Predictions of a model fitted to DFT for possibly hypothetical materials (not calculations):

ML-r2SCAN+rVV10 predicts that CsRbSiTe3 (space group No. 12) (at 300 K) has a phonon thermal conductivity of the isotopically pure crystal of 0.31 W/m·K.
ML-r2SCAN+rVV10 gives Cu3TiTe3Cl (space group No. 160) (temperature: 300) an average LTC at 300 K excluding isotope scattering, from r2SCAN Boltzmann transport calculations of 3.1 W/m·K.
ML-r²SCAN predicts that Sr6(O2)7 (space group No. 14) has an average LTC at 300 K excluding isotope scattering, from r2SCAN Boltzmann transport calculations of 1.9 W/m·K.
ML-r²SCAN predicts that AcFeAg2Po2O2 (space group P-1) has an average LTC at 300 K excluding isotope scattering, from r2SCAN Boltzmann transport calculations of 0.8 W/m·K.
ML-r2SCAN+U predicts that CuFeP2O7 (space group No. 1) (at 300 K) has a phonon thermal conductivity of the isotopically pure crystal of 2.2 W/m·K.
ML-r²SCAN gives Cd2SnGeAsP3 (space group I-4) (at 300 K) a phonon thermal conductivity of the isotopically pure crystal of 11 W/m·K.
ML-r²SCAN gives CuMg14ZnO16 (space group No. 47) (at 300 K) a phonon thermal conductivity of the isotopically pure crystal of 21 W/m·K.
ML-r2SCAN+U gives TlNi4AgSn3F18 (space group No. 22) (at 300 K) a phonon thermal conductivity of the isotopically pure crystal of 0.8 W/m·K.
ML-r²SCAN predicts that NaAsP2O8 (space group No. 12) (at 300 K) has a phonon thermal conductivity of the isotopically pure crystal of 4 W/m·K.
ML-r2SCAN+U gives Pa4Ta6Zn10Fe5O40 (space group P21) (at 300 K) a phonon thermal conductivity of the isotopically pure crystal of 2.3 W/m·K.
ML-r2SCAN+rVV10 gives Rb2P5Au3Se5 (space group No. 29) (at 300 K) a phonon thermal conductivity of the isotopically pure crystal of 0.4 W/m·K.
ML-r2SCAN+U predicts that MnTi2TeO8 (space group No. 214) (at 300 K) has a phonon thermal conductivity of the isotopically pure crystal of 6 W/m·K.
ML-r2SCAN+U gives LaFeS3 (space group No. 62) (at 300 K) a phonon thermal conductivity of the isotopically pure crystal of 2.6 W/m·K.
ML-r2SCAN+U predicts that RbMnF4·H2O (space group No. 15) (at 300 K) has a phonon thermal conductivity of the isotopically pure crystal of 1.1 W/m·K.
ML-r2SCAN+rVV10 predicts that Sr4ZrSb4 (space group No. 137) (at 300 K) has a phonon thermal conductivity of the isotopically pure crystal of 1.7 W/m·K.
ML-r2SCAN+rVV10 predicts that Ca2OTe (space group No. 129) (at 300 K) has a phonon thermal conductivity of the isotopically pure crystal of 6 W/m·K.
ML-r²SCAN predicts that SrAg2SiSe4 (space group No. 111) has an average LTC at 300 K excluding isotope scattering, from r2SCAN Boltzmann transport calculations of 0.6 W/m·K.
ML-r²SCAN predicts that Ac2O2Te (space group I4/mmm) (at 300 K) has a phonon thermal conductivity of the isotopically pure crystal of 6 W/m·K.
ML-r²SCAN predicts that Ba5Si2N6 (space group No. 12) (temperature: 300) has an average LTC at 300 K excluding isotope scattering, from r2SCAN Boltzmann transport calculations of 1.4 W/m·K.
ML-r2SCAN+rVV10 gives potassium manganate(VII) (space group No. 14) (at 300 K) a phonon thermal conductivity of the isotopically pure crystal of 0.7 W/m·K.
ML-r²SCAN predicts that orthorhombic dicalcium germanide has an average LTC at 300 K excluding isotope scattering, from r2SCAN Boltzmann transport calculations of 1.8 W/m·K.
ML-r²SCAN predicts that Ba4Y4Si4Te9C3 (space group No. 107) has an average LTC at 300 K excluding isotope scattering, from r2SCAN Boltzmann transport calculations of 0.8 W/m·K.
ML-r²SCAN predicts that Sr2GdSO6 (space group No. 38) (at 300 K) has a phonon thermal conductivity of the isotopically pure crystal of 2.2 W/m·K.
ML-r²SCAN gives K3BiB12F18 (space group No. 42) (at 300 K) a phonon thermal conductivity of the isotopically pure crystal of 0.6 W/m·K.